Calculated results with some random noise added

Calculations on substitutional lithium on the gallium sublattice beside carbon replacing an oxygen atom in β-Ga2O3 with approximate HSE06 (remark: C_O–Li_Ga(+4) has rearranged away from the named sites) yield a pair binding energy (C_O(+4) + Li_Ga(0) → C_O–Li_Ga(+4)) of 7.23 eV.
With approximate HSE06, we obtain for the H interstitial next to the Al_Ti substitutional defect in rutile TiO2 (remark: sensitive to the host's soft mode) a binding energy in the neutral charge state of 2.86 eV.
Calculations on the C_Ga-C_Ga pair in wurtzite GaN with approximate HSE06 yield a binding energy (positive if they attract) (C_Ga(+1) + C_Ga(+1) + e⁻ → C_Ga–C_Ga(+1)) of 1.34 eV.
With approximate HSE06, we obtain for Mg replacing a Ga atom paired with a Zn_Ga substitution in zinc-blende GaAs in F-43m a pair binding energy for a Fermi level at mid-gap of -0.34 eV.
Calculations on the As_Te-V_Te complex in zinc-blende CdTe with approximate HSE06 yield a Fermi-level-dependent binding energy at mid-gap of 0.62 eV.
Calculations on Ti substituting for Zr beside a Si atom occupying a Zr site in monoclinic ZrO2 with approximate HSE06 yield a defect-pair binding energy for Si_Zr(+1) + Ti_Zr(0) → Si_Zr–Ti_Zr(+1) of 0.31 eV.
With approximate HSE06, we obtain for Ge replacing a La atom next to a V_La vacancy in hexagonal La2O3 (remark: the host may rearrange around Ge_La–v_La(-4); Ge_La–v_La(-4) may not be converged; Ge_La–v_La can rearrange into a lower defect) a fixed-charge binding energy (q = -4) of -0.17 eV.
With approximate HSE06, we obtain for a Zn atom occupying a Si site beside Ge on the Si site in silicon an association energy for Ge_Si(0) + Zn_Si(0) → Ge_Si–Zn_Si(0) of 0.46 eV.
Calculations on Sc occupying one Al site paired with the Ca_Al substitutional defect at nearest-neighbour distance in wurtzite AlN with approximate HSE06 yield a stabilization energy of the pair in Ca_Al(+1) + Sc_Al(0) → Ca_Al–Sc_Al(+1) of -0.03 eV.
Calculations on the C_S-N_S pair in bulk 2H-WS2 with approximate HSE06 yield a binding energy of the complex formed via C_S(0) + N_S(-1) → C_S–N_S(-1) of 0.34 eV.
Calculations on F on O's site next to Zr on Hf's site in monoclinic HfO2 in P21/c with approximate HSE06 yield a binding energy (positive if they attract) (Fermi level at the conduction band's bottom) of 0.09 eV.
Calculations on the first-neighbour pair formed by substitutional Zn on the Al site and Zr occupying one Al site in α-Al2O3 with approximate HSE06 yield a binding energy associated with Zn_Al(-1) + Zr_Al(+1) → Zn_Al–Zr_Al(0) of 0.85 eV.